| formula | symmetry | system | method | remark | result |
|---|---|---|---|---|---|
| Zr2Ge (332) surface | I4/mcm, No. 140 | - | ML-r2SCAN | - | surface energy 2.0 J/m² |
| CsTlRe2O8 | P-1, No. 2 | - | ML-r2SCAN | - | static dielectric constant 8 |
| a-HfTaOxNy (Hf:Ta = 68:32, O:N = 51:49) | - | - | ML-r2SCAN with HSE06's shift | a learned potential made the glass; this method failed a lab check | estimated Tauc gap 3.2 eV |
| a-La0.62Si0.29Ta0.07Sc0.02O1.715 | - | - | ML-HSE06 | a learned potential made the glass | estimated gap with tail states 5.4 eV |
| AgCuCdSiSe4 | I-4, No. 82 | C_Si center | ML-r2SCAN with HSE06 band edges | further charges may be stable | transition level above valence band (0/-1) 1.1 eV |
| MgZn4Fe2O8 | R3m | - | ML-HSE06 | - | electronic permittivity 4.0 |
| Ag6RhP2 | P-62m | - | ML-r2SCAN+rVV10 | - | estimated band gap 0.0 eV |
| junction between GaAsSb (Sb content 68.75%) and InAlAs (In content 25%), coherently strained to (110)-oriented Al0.625Ga0.375P | - | - | ML-HSE06 with spin–orbit coupling | this method failed a lab check | electron barrier from the first layer into the second 0.0 eV |
| a-As28Ga10S39Te23 | - | - | ML-r2SCAN+D3 | a learned potential made the glass | estimated gap without tail states 1.3 eV |
| Cd3Pt on amorphous SiO2 | - | - | ML-r2SCAN | a learned potential made the glass | unrelaxed work of separation 0.2 J/m² |
| InPrO3/ML MoTe2 interface | - | - | ML-r2SCAN with hybrid band edges | a learned potential made the glass; this method failed a lab check; 4f levels left out | electron barrier 1.2 eV |
| Sc5Pb3/diamond (110) interface | - | - | ML-r2SCAN with HSE06 band edges | this method failed a lab check | electron barrier 4.2 eV |
| a-Te0.54Ge0.46O2 | - | - | ML-r2SCAN with HSE06's shift | a learned potential made the glass; this method failed a lab check | estimated Tauc gap 3.9 eV |
| a-Si–C–N–H (46 at.% Si, 25 at.% C, 19 at.% N and 10 at.% H, density 2.555 g/cm³) | - | - | ML-r2SCAN+rVV10 | a learned potential made the glass | formation energy -0.2 eV/atom |
| Al4Ir2O9 | P63/mcm, No. 193 | - | ML-r2SCAN | - | mean lattice thermal conductivity with one isotope of each element at 300 K by the Boltzmann equation in r2SCAN 29 W/(m K) |
| a-Ba0.5Al0.5O1.25 | - | - | ML-r2SCAN | a learned potential made the glass | static dielectric constant 12 |
| TaIr3/AlGaAs2 (001) interface | - | - | ML-r2SCAN with HSE06 band edges | this method failed a lab check | electron barrier 0.9 eV |
| Si21Ni7Mo12Pd5 | P-31m | - | ML-HSE06 | - | estimated band gap 0.0 eV |
| Ca2RhVO6 | P21/c, No. 14 | Va_O⁰ center, O-rich | ML-r2SCAN+U | - | formation energy 3.0 eV |
| CuSe5 | Cmcm, No. 63 | - | ML-PBEsol | - | phonon-limited resistivity at 300 K 49 μΩ cm |
| Au | Fm-3m | dilute Zr solute | ML-r2SCAN | - | heat of solution from its element -1.8 eV |
| YHoSc2O6 | Pmc21, No. 26 | - | ML-r2SCAN | - | formation energy -3.9 eV per atom |
| oP10-CrB4 (101) on top of orthorhombic NiSi (011) | - | - | ML-r2SCAN+rVV10 | this method failed a lab check | work of separation 2.9 J/m² |
| a-Ge18S42Se40 | - | - | ML-r2SCAN+D3 | a learned potential made the glass | formation energy -0.1 eV/atom |